Estimates, from a fitted model

For each compound: ML-estimated total thermal conductivity [W m⁻¹ K⁻¹]; ML-estimated bulk modulus [GPa]
Al0.91B0.09N: 14.9 220
PdMnS2: 3.68 72
Pr0.784B0.196Sb0.81Te1.21: 1.43 53
orthorhombic AgBiO2 (No. 62): 1.49 58
Na2MgGe2S6: 1.36 28
K3Zn8Te6: 1.19 29
Hf3Cd3Sb4 (I-43d): 4.57 80
Sr8OS7: 4.38 58